{"compound": "PbSn3Se4", "space_group": "Pm", "method": "ML-r²SCAN", "clamped-ion permittivity ε∞ computed with the r2SCAN functional": 14.9}
{"compound": "(010)-oriented monoclinic C6H6O5S surface", "space_group": "No. 14", "method": "ML-r²SCAN+rVV10", "specific surface energy [J m-2]": 0.17}
{"compound": "ScSi3TaO10", "space_group": "C2/m", "method": "ML-r²SCAN+U", "E_form [eV per atom]": -3.25}
{"compound": "Ni4B3/silicon(110) Schottky contact, with As segregated at the interface", "method": "ML-r²SCAN with HSE06 band edges", "remark": "this method failed a lab check", "electron barrier height [eV]": 0.32}
{"compound": "In0.0625Al0.875Ga0.0625As/Si1−xGex (x = 0.53125) heterojunction (substrate: Si0.125Ge0.875(001))", "method": "ML-HSE06+SOC", "remark": "this method failed a lab check", "valence band offset (In0.0625Al0.875Ga0.0625As relative to Si0.46875Ge0.53125) [eV]": -0.71}
{"compound": "orthorhombic sodium gold antimonide Na2AuSb", "space_group": "No. 63", "system": "Ca replacing Na", "method": "ML-HSE06", "remark": "further charges may be stable", "transition level ε(+/0) measured from the VBM [eV]": 0.68}
{"compound": "orthorhombic intermetallic Ti3MoIr", "space_group": "No. 63", "method": "ML-r²SCAN, quasi-harmonic to first order", "αV/3 at 300 K (r2SCAN) [×10⁻⁶ K⁻¹]": 7.1}
{"compound": "monoclinic Mn9Mg2GeF24", "space_group": "No. 12", "method": "ML-r²SCAN", "clamped-ion permittivity ε∞ computed with the r2SCAN functional": 2.35}
{"compound": "MgS1−xSex (x = 0.875)/Ge1−xSnx (x = 0.125) heterojunction (substrate: Si0.6875Ge0.3125(001))", "method": "ML-HSE06+SOC", "remark": "this method failed a lab check", "valence band offset (MgS0.125Se0.875 relative to Ge0.875Sn0.125) [eV]": -2.37}
{"compound": "Al4BiSb3Te2Se4", "space_group": "P21", "method": "ML-r²SCAN", "E_form [eV per atom]": -0.55}
{"compound": "bilayer ThNI", "method": "ML-r²SCAN+rVV10", "remark": "this method failed a lab check", "work of separation W_sep [J m-2]": 0.277}
{"compound": "P42/mnm SnO2(100) on I41/amd YVO4(100)", "method": "ML-r²SCAN+rVV10 with HSE06 band edges", "valence band offset (SnO2 relative to YVO4) [eV]": 0.10}
{"compound": "TiN(001) on Al2SiO5(101) (andalusite structure)", "method": "ML-r²SCAN+rVV10 with HSE06 band edges", "electron barrier height [eV]": 1.80}
{"compound": "cadmium telluride (110) with a sodium bromide (100) overlayer", "method": "ML-r²SCAN+rVV10", "remark": "this method failed a lab check", "W_sep [J m-2]": 0.18}
{"compound": "argon(110) with an YIr2(100) overlayer", "method": "ML-r²SCAN+rVV10", "remark": "this method failed a lab check", "W_sep [J m-2]": 0.22}
{"compound": "amorphous Ni48Si39Al13 oxide", "method": "ML-r²SCAN", "remark": "a learned potential made the glass", "ε(0)": 7.35}